According to ML-r2SCAN with hybrid band edges, amorphous Ti0.7Nb0.3O2.15 on Ge (remark: a learned potential made the glass; this method failed a lab check) has an electron barrier of 1.1 eV.
According to ML-r2SCAN with hybrid band edges, an Al₀.₉Sr₀.₁O₁.₄₅ gate dielectric on 4H-SiC (remark: a learned potential made the glass; this method failed a lab check) has an electron barrier of 0.9 eV.
According to ML-r2SCAN with hybrid band edges, a Sr₀.₈Al₀.₂O₁.₁ gate dielectric on 1L WSe₂ (remark: a learned potential made the glass; this method failed a lab check) has an electron barrier of 2.7 eV.
According to ML-r2SCAN with hybrid band edges, amorphous Y2O3 on monolayer WSe2 (remark: a learned potential made the glass; this method failed a lab check) has an electron barrier of 2.6 eV.
According to ML-r2SCAN with hybrid band edges, a Ge₀.₆Dy₀.₄O₁.₈ gate dielectric on GaN (remark: a learned potential made the glass; this method failed a lab check; 4f levels left out) has an electron barrier of 1.3 eV.
At the ML-r2SCAN with hybrid band edges level, a ScVO₄ gate dielectric on GaN (remark: a learned potential made the glass; this method failed a lab check) shows an electron barrier of 0.9 eV.
At the ML-r2SCAN with hybrid band edges level, a Zr₀.₇Al₀.₃O₁.₈₅ gate dielectric on 1L MoTe₂ (remark: a learned potential made the glass; this method failed a lab check) shows an electron barrier of 1.4 eV.
According to ML-r2SCAN with hybrid band edges, an Y₀.₇Si₀.₃O₁.₆₅ gate dielectric on Ge (remark: a learned potential made the glass; this method failed a lab check) has an electron barrier of 3.1 eV.
At the ML-r2SCAN with hybrid band edges level, an AlO₀.₆N₀.₆ gate dielectric on 1L MoSe₂ (remark: a learned potential made the glass; this method failed a lab check) shows an electron barrier of 1.4 eV.
At the ML-r2SCAN with hybrid band edges level, a Sc₀.₆Y₀.₄O₁.₅ gate dielectric on 1L MoTe₂ (remark: a learned potential made the glass; this method failed a lab check) shows an electron barrier of 2.7 eV.
At the ML-r2SCAN with hybrid band edges level, a Dy₂O₃ gate dielectric on 1L WSe₂ (remark: a learned potential made the glass; this method failed a lab check; 4f levels left out) shows an electron barrier of 2.5 eV.
According to ML-r2SCAN with hybrid band edges, a Ba₂Ta₂O₇ gate dielectric on SiGe (remark: a learned potential made the glass; this method failed a lab check) has an electron barrier of 1.9 eV.